Surrogate-model predictions

tetragonal In(001)/rhombohedral PtCoO2(0001) interface
functional: surrogate r2SCAN+rVV10
work of interfacial separation: 4.2 J m-2

tetragonal TaRu(101)/cubic Al(111) interface
functional: surrogate r2SCAN+rVV10
work of interfacial separation: 3.57 J m-2

tetragonal In(001)/tetragonal CaMoO4(001) interface
functional: surrogate r2SCAN+rVV10
remark: this method failed a lab check: work of separation
work of interfacial separation: 0.4 J m-2

La(001) coating on ruthenium diboride-structured OsB2(110)
functional: surrogate r2SCAN+rVV10
remark: this method has passed no lab check, and failed one on pairs that react
work of separation (WoS): 2.9 J m-2

Ba(110) coating on Al-terminated 211 MAX-structured Nb2AlC(0001)
functional: surrogate r2SCAN+rVV10
remark: this method has passed no lab check, and failed one on pairs that react
work of separation (WoS): 1.79 J m-2

orthorhombic Ba2PdF6(100)/cubic GaSb(100) interface
functional: surrogate r2SCAN+rVV10
work of interfacial separation: 0.97 J m-2

hexagonal Nb3S4(10-10)/cubic SnTe(100) interface
functional: surrogate r2SCAN+rVV10
remark: this method failed a lab check: work of separation
work of interfacial separation: 1.12 J m-2

cubic DyH2(111)/hexagonal Be(0001) interface
functional: surrogate r2SCAN+rVV10
work of interfacial separation: 2.11 J m-2

Im-3m Ta(110) on P4/mmm FePt(100)
functional: surrogate r2SCAN+rVV10
work of interfacial separation: 5.67 J m-2

hexagonal Hf3Al3C5(0001)/cubic PrPt2(111) interface
functional: surrogate r2SCAN+rVV10
work of interfacial separation: 3.37 J m-2

hexagonal BeO(0001)A/rhombohedral KLaTe2(0001) interface
functional: surrogate r2SCAN+rVV10
work of interfacial separation: 0.47 J m-2

cubic K2SnCl6(100)/tetragonal NaMgAs(001) interface
functional: surrogate r2SCAN+rVV10
work of interfacial separation: 0.28 J m-2

NiAl(110) on La2O3(0001) (A-type sesquioxide structure)
functional: surrogate r2SCAN+rVV10
remark: this method failed a lab check: a work of adhesion's change between two substrates
work of separation (WoS): 1.07 J m-2

Re(0001) coating on FeB-structured TiB(210)
functional: surrogate r2SCAN+rVV10
remark: this method has passed no lab check, and failed one on pairs that react
work of separation (WoS): 5.64 J m-2

tetragonal CrO2(100)/orthorhombic CaAg(010) interface
functional: surrogate r2SCAN+rVV10
work of interfacial separation: 2.94 J m-2

tetragonal Nb3Si2(111)/orthorhombic Mg2PN3(100) interface
functional: surrogate r2SCAN+rVV10
remark: this method failed a lab check: work of separation
work of interfacial separation: 1.79 J m-2

cubic Co2MnAl(111)/hexagonal Ti2GaC(0001) interface
functional: surrogate r2SCAN+rVV10
work of interfacial separation: 4.85 J m-2

cubic LuPd(110)/cubic SiC2N4(110) interface
functional: surrogate r2SCAN+rVV10
remark: this method failed a lab check: work of separation
work of interfacial separation: 0.88 J m-2

cubic KMgH3(100)/tetragonal ZnAl2Se4(001) interface
functional: surrogate r2SCAN+rVV10
work of interfacial separation: 1.11 J m-2

I4/mmm WSi2(001) on P63/mmc LiO(10-12)
functional: surrogate r2SCAN+rVV10
remark: this method failed a lab check: work of separation
work of interfacial separation: 6.55 J m-2

orthorhombic BaZnOS(010)/cubic BaZrO3(100) interface
functional: surrogate r2SCAN+rVV10
work of interfacial separation: 0.63 J m-2

Tl(0001) coating on M′-fergusonite-structured YTaO4(010)
functional: surrogate r2SCAN+rVV10
remark: this method failed a lab check: a work of adhesion's change between two substrates
work of separation (WoS): 0.48 J m-2

C2/m NbTe2(20-1) on P6/mmm NdGa2(0001)
functional: surrogate r2SCAN+rVV10
work of interfacial separation: 1.73 J m-2

cubic Sc3InN(110)/cubic HoHg(111) interface
functional: surrogate r2SCAN+rVV10
work of interfacial separation: 2.34 J m-2